Estimates, from a fitted model

Columns: ML-estimated forbidden gap [eV]; ML-estimated Young modulus [GPa]
La₀.₉₂Nd₀.₀₈CrO₃ (Pnma, no. 62): 3.02 239
Ba₃Zr₂Se₇: 0.85 65
FeOSSr: 1.41 83
SbH₉N₃Cl₃ (P1̄, no. 2): 4.14 17.4
K₂Pt₀.₃Pd₀.₇I₆: 1.14 14.7
Ba₂V₄(WO₆)₃: 1.59 122
CaNaAlSe3: 3.44 45.7
SbPPt: 0.27 230
LaSe₀.₁₃S₁.₈₇: 2.36 88
Sn₀.₈₁₃₄Ge₀.₀₁₆₆V₀.₁₅₅S₂: 1.69 45.1
BiCa2O6Ta: 3.13 159
In₁.₇Cu₀.₃Se₂.₅: 1.15 43.9
Cs₂Zn₃Se₄: 3.19 37.5
Ba₂SnPtO₆: 2.17 175
Cs1.7Rb0.3AgBr2I: 3.35 15.9
C₆H₁₁O₃.₄Zr₀.₆N₇: 4.21 17.4
TlIn(SnSe₃)₂: 1.48 33.9
Ba₂BiNb₀.₈Ta₀.₂O₆: 2.79 126
Ba₃FeSe₄Br: 1.38 44.3
SrY₂NiO₅: 2.47 184
La₁.₉₂Ho₀.₀₈BP₃O₁₂: 7.71 119
In0.08Ga0.92CuSe2: 1.61 76
CsPSe3: 2.13 14.2
TiCu₂Se₁.₂Te₁.₈: 0.39 63
HoMnAsO (P4/nmm): 0.97 101
Gd(InSe₂)₃: 1.06 52
V₄Cr₂O₁₂.₆₁S₀.₃₉ (P2₁/c, no. 14): 1.83 114
WSe₀.₂₄S₁.₇₆: 1.98 105
C₅O₃N₅Br: 3.76 12.8
Gd1.96Pr0.04Te3: 0.73 65
H₄TeO₅: 4.26 56
CsLi₀.₉₉W₁.₀₁O₆: 3.68 39.8